At the ML-DFT (r2SCAN) level, the crystalline Ta$_{3}$CaN$_{4}$/a-HfO$_{2}$ interface (remark: a learned potential made the glass; this method failed a lab check) shows a Φ$_{m}$,eff of 3.70 eV. At the ML-DFT (r2SCAN) level, the AuNi/a-HfSiO$_{4}$ interface (remark: a learned potential made the glass; this method failed a lab check) shows a Φ$_{m}$,eff of 4.88 eV. According to ML-DFT (r2SCAN), the TcZr/a-Al$_{2}$O$_{3}$ interface (remark: a learned potential made the glass; this method failed a lab check) has a Φ$_{m}$,eff of 3.74 eV. At the ML-DFT (r2SCAN) level, the Co$_{3}$Al/a-ZrO$_{2}$ interface (remark: a learned potential made the glass; this method failed a lab check) shows a Φ$_{m}$,eff of 4.07 eV. According to ML-DFT (r2SCAN), the crystalline Mo$_{3}$WN$_{4}$/a-HfO$_{2}$ interface, interfacial oxygen 7 nm⁻² (remark: a learned potential made the glass; this method failed a lab check) has a Φ$_{m}$,eff of 5.35 eV. At the ML-DFT (r2SCAN) level, V3Al on amorphous SiO2 (remark: a learned potential made the glass; this method failed a lab check) shows a Φ$_{m}$,eff of 3.97 eV. At the ML-DFT (r2SCAN) level, Ru3Re on amorphous HfSiO4 (remark: a learned potential made the glass; this method failed a lab check) shows a Φ$_{m}$,eff of 4.54 eV. At the ML-DFT (r2SCAN) level, the largely disordered PtY/a-Al$_{2}$O$_{3}$ interface, interfacial oxygen 4.5 nm⁻² (remark: a learned potential made the glass; this method failed a lab check) shows a Φ$_{m}$,eff of 3.55 eV. At the ML-DFT (r2SCAN) level, the Re$_{3}$Mo/a-ZrO$_{2}$ interface (remark: a learned potential made the glass; this method failed a lab check) shows a Φ$_{m}$,eff of 4.16 eV. At the ML-DFT (r2SCAN) level, the ZnNi/a-HfO$_{2}$ interface (remark: a learned potential made the glass; this method failed a lab check) shows a Φ$_{m}$,eff of 3.87 eV. According to ML-DFT (r2SCAN), crystalline Hf3MoN4 on amorphous HfO2 (remark: a learned potential made the glass; this method failed a lab check) has a Φ$_{m}$,eff of 3.70 eV. According to ML-DFT (r2SCAN), the crystalline MoRe/a-Al$_{2}$O$_{3}$ interface (remark: a learned potential made the glass; this method failed a lab check) has a Φ$_{m}$,eff of 4.44 eV. According to ML-DFT (r2SCAN), largely disordered ScV on amorphous HfO2 (remark: a learned potential made the glass; this method failed a lab check) has a Φ$_{m}$,eff of 3.43 eV. At the ML-DFT (r2SCAN) level, crystalline W3Ti on amorphous HfO2 (remark: a learned potential made the glass; this method failed a lab check) shows a Φ$_{m}$,eff of 3.87 eV. At the ML-DFT (r2SCAN) level, the TaY/a-ZrO$_{2}$ interface, interfacial oxygen 7 nm⁻² (remark: a learned potential made the glass; this method failed a lab check) shows a Φ$_{m}$,eff of 3.50 eV. At the ML-DFT (r2SCAN) level, the crystalline TaAlN$_{2}$/a-Al$_{2}$O$_{3}$ interface, interfacial oxygen 4.5 nm⁻² (remark: a learned potential made the glass; this method failed a lab check) shows a Φ$_{m}$,eff of 4.25 eV. At the ML-DFT (r2SCAN) level, the W/a-ZrO$_{2}$ interface (remark: a learned potential made the glass; this method failed a lab check) shows a Φ$_{m}$,eff of 4.04 eV. According to ML-DFT (r2SCAN), the BaCd/a-HfO$_{2}$ interface (remark: a learned potential made the glass; this method failed a lab check) has a Φ$_{m}$,eff of 3.25 eV. At the ML-DFT (r2SCAN) level, the Lu$_{3}$Ni/a-SiO$_{2}$ interface (remark: a learned potential made the glass; this method failed a lab check) shows a Φ$_{m}$,eff of 3.27 eV. At the ML-DFT (r2SCAN) level, the Re$_{3}$Ru/a-HfO$_{2}$ interface (remark: a learned potential made the glass; this method failed a lab check) shows a Φ$_{m}$,eff of 4.18 eV. At the ML-DFT (r2SCAN) level, the V$_{3}$Ni/a-HfO$_{2}$ interface (remark: a learned potential made the glass; this method failed a lab check) shows a Φ$_{m}$,eff of 3.87 eV. According to ML-DFT (r2SCAN), the crystalline HfNb/a-Al$_{2}$O$_{3}$ interface, interfacial oxygen 2 nm⁻² (remark: a learned potential made the glass; this method failed a lab check) has a Φ$_{m}$,eff of 3.71 eV. At the ML-DFT (r2SCAN) level, Ta3Tc on amorphous ZrO2 (remark: a learned potential made the glass; this method failed a lab check) shows a Φ$_{m}$,eff of 3.96 eV. According to ML-DFT (r2SCAN), the crystalline MoHf/a-ZrO$_{2}$ interface (remark: a learned potential made the glass; this method failed a lab check) has a Φ$_{m}$,eff of 3.61 eV.